| Compound | Symmetry | Theory | Cohesive energy [eV/atom] |
|---|---|---|---|
| aluminum vanadium sulfide (AlV₃S₆) | P1̄, #2 | ML-r²SCAN | 4.7 |
| Li6Bi2O7 | P21/c | ML-r²SCAN | 3.9 |
| scandium rhodium aluminum silicide (Sc₄Rh₈Al₃Si) | Pm3̄m, #221 | ML-r²SCAN | 5.8 |
| Ca₆I₃N₂P | C2/m, #12 | ML-r2SCAN+rVV10 | 4.1 |
| Li₃S₂Se | P321, #150 | ML-r2SCAN+rVV10 | 3.3 |
| Tl3NbTe2S2 | Fmm2 | ML-r2SCAN+rVV10 | 3.7 |
| Y6ZnS4 | Cmcm | ML-r²SCAN | 5.2 |
| thorium niobium cobalt phosphide (Th₂NbCo₅P₃) | Amm2, #38 | ML-r²SCAN | 5.5 |
| copper cobalt germanide (Cu₄CoGe₂) | R3̄m, #166 | ML-r²SCAN | 3.9 |
| niobium indium sulfide (NbInS₃) | P312, #149 | ML-r2SCAN+rVV10 | 4.6 |
| Cu₃FeNb₈OsSi₃ | P2, #3 | ML-r²SCAN | 6.0 |
| intermetallic DyTl₃ | Pm3̄m, #221 | ML-r²SCAN | 2.9 |
| intermetallic Ba₆Ti₂Au | C2/m, #12 | ML-r2SCAN+rVV10 | 3.0 |
| lithium bismuth selenide (Li₇BiSe₂) | P6₃/mmc, #194 | ML-r²SCAN | 2.9 |
| Ta2TeO8 | P-62m | ML-r2SCAN+rVV10 | 6.1 |
| La₃NSb₂ | Immm, #71 | ML-r2SCAN+rVV10 | 5.3 |
| As₂O₅Ti | P1, #1 | ML-r2SCAN+rVV10 | 5.1 |
| rubidium bismuth niobium oxide (Rb₂BiNbO₆) | Pmm2, #25 | ML-r²SCAN | 4.7 |
| GaSc₁₀SiTe₈ | I4/mmm, #139 | ML-r²SCAN | 4.5 |
| europium rhodium germanide (EuRh₃Ge₇) | R3̄c, #167 | ML-r²SCAN | 4.6 |
| cesium copper plutonium phosphide (CsCuPuP₃) | Cmcm, #63 | ML-r2SCAN+rVV10 | 3.9 |
| Nb15O37 | C2 | ML-r²SCAN | 6.8 |
| ordered RhSb₀.₇₅P₀.₂₅ | Pm, #6 | ML-r²SCAN | 4.7 |
| intermetallic IrNi₄Cd | F4̄3m, #216 | ML-r²SCAN | 4.4 |
| magnesium vanadium arsenide (Mg₄VAs) | Cmc2₁, #36 | ML-r²SCAN | 2.6 |
| Bi₂F₂Fr₂O₉S₃ | Cm, #8 | ML-r²SCAN | 4.1 |
| PRh₃Se₃ | P6₃/m, #176 | ML-r²SCAN | 4.4 |
| As₅NiS₈ | P31m, #157 | ML-r²SCAN | 3.2 |
| niobium iron carbide (Nb₂Fe₂C₃) | C2/m, #12 | ML-r²SCAN | 6.6 |
| ZnH17C9BrO12 | P212121 | ML-r2SCAN+rVV10 | 4.5 |
| intermetallic TaMo₂Ir | P4₂/mmc, #131 | ML-r²SCAN | 7.0 |
| magnesium bismuth antimonide (Mg₁₄BiSb) | P6̄m2, #187 | ML-r²SCAN | 1.8 |